Mg3 O5 Ti1 (Cmme), Mn substitutional on Mg (MnMg) by ML-HSE06 (remark: further charges may be stable) → transition level ε(+1/0) measured down from the CBM 2.38 eV